Estimated by a model fitted to DFT

[surrogate hybrid DFT (HSE06)] baddeleyite-type HfO2, Ni dopant on a Hf site adjacent to an Y dopant on a Hf site: E_b for Ni_Hf¹⁺ + Y_Hf⁰ -> (Ni_Hf–Y_Hf)¹⁺ (positive = bound) = 0.74 eV
[ML-predicted hybrid DFT (HSE06)] GaInO4Zn (P2/m), La dopant on a Ga site adjacent to a Mg dopant on a Zn site, ordered mixed crystal: E_b for E_F at midgap (positive = bound) = 0.03 eV
[ML-predicted hybrid DFT (HSE06)] monoclinic Ga2O3, Se dopant on an O site adjacent to a Te dopant on an O site: E_b for Se_O⁰ + Te_O⁰ -> (Se_O–Te_O)⁰ (positive = bound) = 0.21 eV
[estimated hybrid DFT (HSE06)] monoclinic ZrO2 (P21/c), Sc on Zr's site next to W on Zr's site: E_b for Sc_Zr¹⁻ + W_Zr¹⁻ -> (Sc_Zr–W_Zr)²⁻ (positive = bound) = -0.13 eV
[estimated hybrid DFT (HSE06)] cubic O3Y2, F dopant on an O site adjacent to a Ta dopant on an Y site: E_b for neutral pair from neutral constituents (positive = bound) = 0.48 eV
[ML-estimated hybrid DFT (HSE06)] 4H-CSi (P63mc), S dopant on a C site adjacent to a Sb dopant on a Si site: E_b for S_C²⁺ + Sb_Si¹⁺ -> (S_C–Sb_Si)³⁺ (positive = bound) = -1.49 eV
[surrogate hybrid DFT (HSE06)] Si2N2O (Cmc21), Cu on Si's site next to F on O's site: E_b for Cu_Si³⁻ + F_O¹⁻ -> (Cu_Si–F_O)⁴⁻ (positive = bound) = -0.86 eV
[ML-hybrid DFT (HSE06)] diamond-cubic Ge (Fd-3m), Be on Ge's site next to Sn on Ge's site: E_b for E_F at the CBM (positive = bound) = 0.01 eV
[ML-predicted hybrid DFT (HSE06)] hexagonal BN, Mo dopant on a B site adjacent to C in an interstitial position: E_b for Mo_B¹⁺ + C_i¹⁺ -> (Mo_B–C_i)²⁺ (positive = bound) = 1.2 eV
[ML-hybrid DFT (HSE06)] β-N4Si3, Al dopant on a Si site adjacent to a K dopant on a Si site: E_b for Al_Si¹⁻ + K_Si²⁻ -> (Al_Si–K_Si)³⁻ (positive = bound) = -0.64 eV
[surrogate hybrid DFT (HSE06)] zinc blende SeZn, P dopant on a Zn site adjacent to a Sn dopant on a Zn site: E_b for E_F at the VBM (positive = bound) = -0.42 eV
[ML-predicted hybrid DFT (HSE06)] wurtzite GaN (P63mc), S dopant on a N site adjacent to a N vacancy defect: E_b for E_F at midgap (positive = bound) = -0.25 eV
[estimated hybrid DFT (HSE06)] diamond cubic Si (Fd-3m), Pd on Si's site next to interstitial Ni: E_b for Pd_Si⁰ + Ni_i⁰ -> (Pd_Si–Ni_i)⁰ (positive = bound) = 0.5 eV
[ML-hybrid DFT (HSE06)] zinc blende TeZn, B dopant on a Zn site adjacent to a N dopant on a Te site: E_b for B_Zn¹⁻ + N_Te¹⁻ -> (B_Zn–N_Te)²⁻ (positive = bound) = 0.15 eV
[estimated hybrid DFT (HSE06)] θ-Al2O3 (C2/m), Cu dopant on an Al site adjacent to an O vacancy defect: E_b for Cu_Al²⁻ + Vac_O⁰ -> (Cu_Al–Vac_O)²⁻ (positive = bound) = 1.33 eV
[estimated hybrid DFT (HSE06)] 2H-MoS2 (P63/mmc), Cl dopant on a S site adjacent to a Zn dopant on a Mo site: E_b for Cl_S¹⁺ + Zn_Mo²⁻ -> (Cl_S–Zn_Mo)¹⁻ (positive = bound) = 1.59 eV